Estimates from a network trained on simulations (not first-principles results):

Pna21 MgGeN2(010) on R-3c Ga2O3(0001) by ML-r²SCAN+rVV10 with HSE06 band edges => valence offset (film less substrate) 1.33 eV
amorphous Fe74P14W12 by ML-DFT-r2SCAN (remark: a learned potential made the glass) => formation energy 0.05 eV/atom
cubic Ir₂Y (Fd3̄m), neutral Y vacancy, Y-rich regime by ML-DFT-r2SCAN => formation energy 3.48 eV
Tl5I4Br (Pbcn), (010) surface by an ML model of the study of adsorption in HSE06 (starting from r²SCAN+rVV10's structures) => adsorption energy of CO by HSE06 0.01 eV
Ni(B) alloy at 450 K by ML-DFT-r2SCAN => free energy of segregation to grain boundaries -1.63 eV
melt-quenched amorphous Zn₀.₅₁Zr₀.₂Al₀.₁₉Ge₀.₁O₁.₄ by ML-r²SCAN+rVV10 (remark: a learned potential made the glass) => density 4.94 g/cm³
GaAs₁₋ₓPₓ (x = 0.0625)/GaAs grown on AlAs₀.₀₆₂₅P₀.₉₃₇₅(110) by ML-HSE06 + spin-orbit coupling (remark: this method failed a lab check) => electron barrier from the first layer into the second -0.04 eV
tetragonal magnesium tin nitride (I4̄2d), Mg vacancy migration, ion charge: 2, path: the easiest by ML-r²SCAN on a learned potential's paths => migration barrier 2.57 eV
Ba4P2O (I4/mmm) by ML-r²SCAN+rVV10, averaged at 300 K => mean hole mass 0.53 mₑ
amorphous SiO₂/HfO₂ with a mixed-oxide dipole layer (50% Ag, 50% Tl) by ML-DFT-r2SCAN (remark: a learned potential made the glass; this method failed a lab check; the HfO2 is largely crystalline) => threshold shift -1.009 V
2L-ZnCoTe₄ by ML-r²SCAN+rVV10 (remark: this method failed a lab check) => work of separation 0.571 J/m²
SrCu2Ge2Pd4 (Cm) by ML-DFT-r2SCAN => estimated band gap 0.00 eV
hexagonal Ge₅Yb₃ (101̄0) (P6̄2m) by ML-DFT-r2SCAN => work function 3.81 eV
tetragonal Cu₃Ni (P4/nmm) by ML-r²SCAN, from the Fermi surface => mean plasma frequency 6.66 eV
rhombohedral CoCu₂Sb₂ (011̄8) (R3̄m) by ML-DFT-r2SCAN => work function 4.61 eV
amorphous Nb62Ca30Na8 oxide by ML-r²SCAN+rVV10 (remark: a learned potential made the glass) => density 4.15 g/cm³